Estimates for ideal, clean interfaces

With ML-r²SCAN+rVV10, we obtain for cubic SrS (100) on top of orthorhombic Ba₃P₄ (100) a W_sep of 0.4 J/m^2.

Calculations on cubic TmTl (111) on top of cubic LuIr₂ (111) with ML-r²SCAN+rVV10 yield a W_sep of 4 J/m^2.